Surrogate-model predictions (not simulated directly):

We ran an ML model of a dielectric-dependent hybrid+SOC on the junction between β-Al$_{0.25}$In$_{0.5}$Ga$_{1.25}$O$_{3}$ and β-Al$_{0.75}$In$_{0.25}$GaO$_{3}$ grown on β-Al$_{0.25}$In$_{0.5}$Ga$_{1.25}$O$_{3}$($\bar{2}$01) (remark: this method failed a lab check) and found that its hole barrier from the first layer into the second is 0.2 eV.

When the junction between NaSbO$_{3}$ and YScO$_{3}$ grown on SrTiO$_{3}$(001) is calculated with an ML model of a dielectric-dependent hybrid+SOC (remark: this method failed a lab check), the hole barrier from the first layer into the second is -0.9 eV.

We ran an ML model of a dielectric-dependent hybrid+SOC on the junction between CaTi$_{0.75}$Ge$_{0.25}$O$_{3}$ and LaIn$_{0.5}$Lu$_{0.5}$O$_{3}$ grown on SrTiO$_{3}$(001) (remark: this method failed a lab check) and found that its hole barrier from the first layer into the second is -0.5 eV.

When the junction between BaHf$_{0.5}$Sn$_{0.5}$O$_{3}$ and CaHfO$_{3}$ grown on PbHfO$_{3}$(001) is calculated with an ML model of a dielectric-dependent hybrid+SOC (remark: this method failed a lab check), the hole barrier from the first layer into the second is -0.1 eV.

When the junction between PbTiO$_{3}$ and Sr$_{0.5}$Pb$_{0.5}$TiO$_{3}$ grown on K$_{0.5}$Ag$_{0.5}$Ta$_{0.75}$Sb$_{0.25}$O$_{3}$(001) is calculated with an ML model of a dielectric-dependent hybrid+SOC (remark: this method failed a lab check), the hole barrier from the first layer into the second is 0.1 eV.

We ran an ML model of a dielectric-dependent hybrid+SOC on PbTiO3/Ba0.5Pb0.5HfO3 on KNb0.5Sb0.5O3(001) (remark: this method failed a lab check) and found that its hole barrier from the first layer into the second is 0.5 eV.

When the junction between LaInO$_{3}$ and KTaO$_{3}$ grown on K$_{0.5}$Ag$_{0.5}$NbO$_{3}$(001) is calculated with an ML model of a dielectric-dependent hybrid+SOC (remark: this method failed a lab check), the hole barrier from the first layer into the second is 0.3 eV.

We ran an ML model of a dielectric-dependent hybrid+SOC on the junction between KSbO$_{3}$ and AgTaO$_{3}$ grown on KNbO$_{3}$(001) (remark: this method failed a lab check) and found that its hole barrier from the first layer into the second is -0.8 eV.

We ran an ML model of a dielectric-dependent hybrid+SOC on β-Al0.75In0.5Ga0.75O3/β-Al0.5Ga1.5O3 on β-AlIn0.25Ga0.75O3(−201) (remark: this method failed a lab check) and found that its hole barrier from the first layer into the second is 0.3 eV.

We ran an ML model of a dielectric-dependent hybrid+SOC on the junction between β-(Al$_{0.25}$Ga$_{0.75}$)$_{2}$O$_{3}$ and β-AlIn$_{0.5}$Ga$_{0.5}$O$_{3}$ grown on β-Ga$_{2}$O$_{3}$(010) (remark: this method failed a lab check) and found that its hole barrier from the first layer into the second is 0.1 eV.

We ran an ML model of a dielectric-dependent hybrid+SOC on the junction between SrSnO$_{3}$ and LaAl$_{0.75}$Lu$_{0.25}$O$_{3}$ grown on SrSnO$_{3}$(001) (remark: this method failed a lab check) and found that its hole barrier from the first layer into the second is -0.9 eV.

When the junction between BaSnO$_{3}$ and Sr$_{0.5}$Pb$_{0.5}$Hf$_{0.75}$Ge$_{0.25}$O$_{3}$ grown on YIn$_{0.75}$Lu$_{0.25}$O$_{3}$(001) is calculated with an ML model of a dielectric-dependent hybrid+SOC (remark: this method failed a lab check), the hole barrier from the first layer into the second is -1.4 eV.

We ran an ML model of a dielectric-dependent hybrid+SOC on the junction between KTa$_{0.75}$Nb$_{0.25}$O$_{3}$ and Ba$_{0.5}$Ca$_{0.5}$SnO$_{3}$ grown on SrTiO$_{3}$(001) (remark: this method failed a lab check) and found that its hole barrier from the first layer into the second is 0.4 eV.

We ran an ML model of a dielectric-dependent hybrid+SOC on β-Al0.75In0.25GaO3/β-Al1.5In0.5O3 on β-Al0.5Ga1.5O3(001) (remark: this method failed a lab check) and found that its hole barrier from the first layer into the second is 0.2 eV.

When the junction between PbZr$_{0.25}$Sn$_{0.75}$O$_{3}$ and Ba$_{0.5}$Pb$_{0.5}$ZrO$_{3}$ grown on PbHf$_{0.5}$Sn$_{0.5}$O$_{3}$(001) is calculated with an ML model of a dielectric-dependent hybrid+SOC (remark: this method failed a lab check), the hole barrier from the first layer into the second is 0.0 eV.

We ran an ML model of a dielectric-dependent hybrid+SOC on the junction between β-Al$_{0.25}$In$_{0.25}$Ga$_{1.5}$O$_{3}$ and β-Al$_{0.75}$In$_{0.5}$Ga$_{0.75}$O$_{3}$ grown on β-In$_{2}$O$_{3}$($\bar{2}$01) (remark: this method failed a lab check) and found that its hole barrier from the first layer into the second is 0.0 eV.